ML estimates for real and hypothetical materials.

NiMg2O4 in P4_122, No. 91, vacancy-mediated oxygen self-diffusion, ion charge: -2, path: the easiest
functional: ML-HSE06 on a learned potential's paths
migration barrier: 1.27 eV

Ti4BaO9 in Pmmn, No. 59, interstitial barium (Ba_i) diffusion, ion charge: 2, path: the easiest
functional: ML-HSE06 on a learned potential's paths
migration barrier: 3.30 eV